Surrogate-model predictions

crystal & symmetry & case & method & remark & result \\
\hline
monoclinic HfO2 & - & 1NN complex of the Ba_Hf substitutional defect with one Be atom in an interstitial position & surrogate HSE06 & - & binding energy when E_F lies at the host's own trapped hole's level -0.2 eV \\
alpha-GaN & - & Ca on Ga's site next to Sc on Ga's site & ML-HSE06 & - & binding energy (positive if they attract) (Ca_Ga(0) + Sc_Ga(0) → Ca_Ga–Sc_Ga(0)) 0.03 eV \\
GeO2 & P42/mnm & +1 state of Mn in interstitial configuration, rutile & estimated r2SCAN & - & migration barrier 0.76 eV \\
rhombohedral LiTaO3 & - & diffusing Fe interstitials, q = +1 & ML-predicted r2SCAN & - & migration energy 1.16 eV \\
TiO2 & P42/mnm & interstitial Co diffusion, rutile, charge +2 & estimated r2SCAN & - & kinetic barrier to long-range diffusion 1.16 eV \\
alpha-quartz SiO2 & P3221 & complex of an Al_Si substitution and an extra, interstitial Cr atom & ML-predicted HSE06 & - & fixed-charge binding energy (q = -1) 0.33 eV \\
cubic BN & - & nearest-neighbor pair of interstitial K and Mn substituting for B & ML-HSE06 & - & binding energy when E_F lies at the valence band's top -0.98 eV \\
4H-SiC & - & S replacing a Si atom beside Mg on the Si site & ML-estimated HSE06 & - & energy lowering upon pairing, Mg_Si(-1) + S_Si(+2) → Mg_Si–S_Si(+1) 1.38 eV \\
hexagonal La2O3 & - & cadmium replacing a lanthanum atom next to chlorine on the oxygen site & surrogate HSE06 & - & binding energy of the pair in charge state -2 1.35 eV \\
sapphire (Al2O3) & - & F on O's site next to interstitial Cu & surrogate HSE06 & shallow levels aren't counted & +3/+2 charge-state transition energy above the VBM 2.27 eV \\
silicon & - & Sn on the Si sublattice and a single Li atom replacing Si side by side & ML-HSE06 & - & binding energy (positive if they attract) (Li_Si(+1) + Sn_Si(0) → Li_Si–Sn_Si(+1)) 0.75 eV \\
bulk 2H-WSe2 & - & Fe at a W site next to Ti on the W site & surrogate HSE06 & - & energy released by the reaction Fe_W(0) + Ti_W(-1) → Fe_W–Ti_W(-1) 0.05 eV \\